Estimated by a model fitted to DFT

compound; functional; remark; work of separation W_sep [J/m²]
BaAl2O4(0001)/Bi2Te3(0001) interface; estimated r2SCAN+rVV10; -; 0.4
Ta2N(0001)/cubic GaN(100) interface; estimated r2SCAN+rVV10; this method failed a lab check: work of separation; 5.8
film of NiAl(110) on CeO2(110); estimated r2SCAN+rVV10; this method failed a lab check: a work of adhesion's change between two substrates; 1.5
Bi2In4S9(100)/ThOS(001) interface; estimated r2SCAN+rVV10; -; 0.5
NaHoS2(10-14)/ZnSnAs2(110) interface; estimated r2SCAN+rVV10; -; 0.6
TaO2(110)/LuMg(110) interface; estimated r2SCAN+rVV10; -; 2.6
Hf3Te2(001)/Ti2GaC(0001) interface; estimated r2SCAN+rVV10; -; 2.3
Pm-3m NiAl(110) on Pnma SrZrO3(010); estimated r2SCAN+rVV10; this method failed a lab check: work of separation; 1.4
LaCuO3(10-14)/TiTc(110) interface; estimated r2SCAN+rVV10; -; 5.4
In(110)/Cu2O(110) interface; estimated r2SCAN+rVV10; this method failed a lab check: work of separation; 1.6
W2C(101)/Rb2PbCl6(111) interface; estimated r2SCAN+rVV10; this method failed a lab check: work of separation; 2.6
Pd3S(111)/MoB(001) interface; estimated r2SCAN+rVV10; -; 3.6
V3B2(100)/PdF4(010) interface; estimated r2SCAN+rVV10; this method failed a lab check: work of separation; 6.9
R3m NiS(11-20) on P6/mmm ZrB2(11-20); estimated r2SCAN+rVV10; -; 2.8
film of RuAl(110) on Y2Si2O7(111); estimated r2SCAN+rVV10; this method failed a lab check: a work of adhesion's change between two substrates; 1
Au(111)/ZnAs(001) interface; estimated r2SCAN+rVV10; this method failed a lab check: work of separation; 1.3
Ta3Al2C(110)/TmAu(110) interface; estimated r2SCAN+rVV10; -; 3.1
Fm-3m Pb(100) on Cmcm ZrSi(001); estimated r2SCAN+rVV10; -; 1.5
TiSi2(001) (Cmcm)/Y2BiO2(001) interface; estimated r2SCAN+rVV10; -; 2.1
P63/mmc Cr2AlC(0001) on I41/amd BaCu2O2(100); estimated r2SCAN+rVV10; this method failed a lab check: work of separation; 1.9
TiC(100)/Ni2B(211) interface; estimated r2SCAN+rVV10; -; 3.1
Hf3Te2(001)/BaAg5(11-21) interface; estimated r2SCAN+rVV10; -; 0.8
C2/m NbAs2(001) on F-43m AlP(110); estimated r2SCAN+rVV10; this method failed a lab check: work of separation; 1.8
P6/mmm YSi2(11-20) on P-1 CaGe2O5(010); estimated r2SCAN+rVV10; this method failed a lab check: work of separation; 0.8
film of Ag(001) on CaMoO4(112); estimated r2SCAN+rVV10; this method failed a lab check: a work of adhesion's change between two substrates; 0.6
hexagonal BN(0001)/cubic CdSe(111)A interface; estimated r2SCAN+rVV10; -; 0.2
NbP(001)/Ni2Si(100) interface; estimated r2SCAN+rVV10; -; 4.3
TiS2(0001)/CuInO2(01-12) interface; estimated r2SCAN+rVV10; -; 0.7
YAg(100)/TaN(10-11) (P-62m) interface; estimated r2SCAN+rVV10; -; 3.2
film of Sr(111) on N-terminated Ti3AlN(111); estimated r2SCAN+rVV10; this method has passed no lab check, and failed one on pairs that react; 1.8
Ba2ZrO4(110)/YScO3(110) interface; estimated r2SCAN+rVV10; -; 1.5
Pm-3m TbZn(100) on F-43m GaP(100); estimated r2SCAN+rVV10; this method failed a lab check: work of separation; 3.3